Predictions of a model fitted to DFT for known or invented materials (not calculations)

Ni4Po8IrPt3 in P-3; ML-DFT-r2SCAN; heat of formation: -0.1 eV atom⁻¹
Rh3Hf2Sc in P4/mmm, tetragonal, Hf and Rh on each other's sites, charge: 0; ML-DFT-r2SCAN; site-exchange energy for two neighboring atoms: 2.1 eV
a-Si33C67 (mass density 2.324 g cm⁻³); ML-r²SCAN+rVV10 (remark: a learned potential made the glass); tensile modulus: 188 GPa
ZnCu2Pt3 in P-3m1, trigonal; ML-DFT-r2SCAN; bulk elastic modulus: 214 GPa
MnTi6Ge in Pm-3, cubic, (312) surface; ML-DFT-r2SCAN; E_surf: 1.9 J/m²
bcc rhodium metal, (411) surface; ML-DFT-r2SCAN; workfunction: 4.8 eV
SnBeAg2S4 in I-4, tetragonal; ML-r²SCAN, averaged at 300 K, over all directions; average effective mass of holes: 1.1 mₑ
TiGe2 on GaN(10-10); ML-r²SCAN with HSE06 band edges (remark: this method failed a lab check); E_c − E_F at the interface: 0.5 eV
ZnSbO2Cl in P21/m, monoclinic, Se on the Cl site (SeCl); ML-DFT-HSE06 (remark: further charges may be stable); ε(+/0) − E_v: 0.8 eV
aluminum iodate in P63, hexagonal, (10-10) surface, from the bulk band edges; ML-DFT-r2SCAN; ionisation energy: 8.7 eV
amorphous Sn75Zn16Al9 oxide; ML-r²SCAN+rVV10 (remark: a learned potential made the glass); density (d): 6.3 g/cm³
HfCaN2 in I-42d, tetragonal, (101) surface, from the bulk band edges; ML-DFT-r2SCAN; ionisation energy: 3.3 eV
ThSbF in R-3m, rhombohedral; ML-r²SCAN, quasi-harmonic to first order; r²SCAN orientation-averaged coefficient of linear thermal expansion at 300 K: 11 10⁻⁶/K
In7AgBa2 in P-4m2, tetragonal; ML-DFT-r2SCAN; plasma energy: 3.9 eV
Sc2GeO5 in I4/mcm, tetragonal; ML-DFT-r2SCAN; average electron effective mass: 0.9 mₑ
Al6MnNa14BaO18 in P21/c, monoclinic; ML-r²SCAN+U and HSE06; high-frequency dielectric constant: 2.6
PtIr2Ni in P4mm, tetragonal; ML-DFT-r2SCAN; ρ(300 K): 11 μΩ-cm
Li6Ba3Ge2P4O18 in R-3m, rhombohedral, neutral vacancy on the O sublattice (VO), O-rich; ML-DFT-r2SCAN; defect formation enthalpy ΔH_f: 4.8 eV
RbHoHgTe3 in Cmcm, at 300 K; ML-r²SCAN+rVV10; lattice contribution to thermal conductivity in the isotopically pure limit: 0.7 W m⁻¹ K⁻¹
wurtzite-structured ZnO(11−20)–Ca(111) interface; ML-r²SCAN+rVV10 with HSE06 band edges; E_c − E_F at the interface: -0.3 eV
Cmcm NbB(010) on Fm-3m KI(110); ML-r²SCAN+rVV10 with HSE06 band edges (remark: this method failed a lab check); E_c − E_F at the interface: 0.8 eV
Al7In24YAs32 in P1, triclinic; ML-r²SCANh; estimated band gap E_g: 1.2 eV
LaAl0.75In0.25O3/Ba0.5Sr0.5TiO3 on Sr0.5Ca0.5TiO3(001); an ML model of a dielectric-dependent hybrid + spin-orbit coupling (remark: this method failed a lab check); conduction band offset ΔE_c (positive if lower in LaAl0.75In0.25O3): -2.7 eV
Ga16MgGe7S32 in I-4, tetragonal, (101) surface; ML-DFT-r2SCAN; E_surf: 0.4 J/m²
amorphous 77TiO2-23SiO2 (mol%); ML-DFT-r2SCAN (remark: a learned potential made the glass); E_form: -2.9 eV atom⁻¹
Cs12Pa4Bi6O27 in P-3m1; ML-DFT-r2SCAN; average electron effective mass: 1.8 mₑ
Cu3TlAl2S6 in P42/mnm, tetragonal; ML-DFT-HSE06; high-frequency dielectric constant: 6.4
barium orthogermanate in Pnma, orthorhombic; ML-r²SCAN0; static dielectric constant κ: 16
a-Si41Te32Se27; an ML model of a learned potential; mass per unit volume: 3.7 g/cm³
titanium monoantimonide in P4/nmm, tetragonal; ML-r²SCAN+rVV10; plasma energy: 3.7 eV
amorphous B60Fe21Si19 oxide; ML-DFT-r2SCAN (remark: a learned potential made the glass); static dielectric constant ε_0: 4.8
Mg2CsK3Si2O8 in Pca21, orthorhombic, temperature: 300; ML-r²SCAN+rVV10; isotropic average of the lattice thermal conductivity tensor at 300 K without isotopic disorder (phonon Boltzmann equation, r2SCAN meta-GGA): 1.0 W m⁻¹ K⁻¹